At the ML-r2SCAN with HSE06 band edges level, N-terminated diamond (100) with a NbCo₂Ga overlayer (remark: this method failed a lab check) shows an n-type SBH of 3.33 eV.
According to an ML model of a dielectric-dependent hybrid with spin–orbit coupling, BaZrO3/YInO3 on LaAl0.75Lu0.25O3(001) (remark: this method failed a lab check) has a conduction band offset of YInO₃ with respect to BaZrO₃ of 0.30 eV.
At the ML-r²SCAN level, ordered GdIn₀.₅Al₀.₅O₃ [P2₁/c] shows a static dielectric constant ε0 of 20.1.
At the ML-r2SCAN+rVV10 level, amorphous In45Sn37W18 oxide (remark: a learned potential made the glass) shows a Young modulus of 101 GPa.
According to ML-r²SCAN, TlSeH [Cmcm] has an electron effective mass m* of 0.224 m0.
At the ML-r2SCAN+rVV10 level, tetragonal tungsten trioxide (001) with a trigonal lanthanum oxide (0001) overlayer (remark: this method failed a lab check) shows a work per unit area to separate the interface into two free surfaces of 0.62 J/m2.
At the ML-r²SCAN level, TbDyMn2Cu2 [I41/amd] shows a Drude plasma frequency of 2.24 eV.
At the ML-r²SCAN level, Ca₃CoN₃ [P6₃/m] shows a modulus of elasticity in shear of 51 GPa.
At the ML-HSE06 level, the (20-1) surface of TlF2 [P2/m] (from the bulk band edges) shows an ionisation energy of 7.86 eV.
According to ML-r²SCAN, Sr₄Ge₂IrO₆ [P2₁2₁2₁] has a mean linear CTE at 300 K of 11.1 ppm/°C.
At the ML-r²SCAN level, Sr₄NbCu₇Au₂F [P4/mmm] shows an E_f of -0.46 eV atom⁻¹.
At the ML-DD-RSH-CAM level, Li_Zn in zinc pyrophosphate [C2/m] (remark: further charges may be stable) shows a trap level Et − Ev (0/-) of 2.17 eV.